a-Si$_{0.47}$B$_{0.3}$Zr$_{0.23}$O$_{x}$ | ML-r²SCAN+rVV10 (remark: a learned potential made the glass) | Young's modulus E: 58 GPa
a-Sb–Te–Se (7 at.% Sb, 83 at.% Te and 10 at.% Se) | ML-r²SCAN+rVV10 (remark: a learned potential made the glass) | Young's modulus E: 19.2 GPa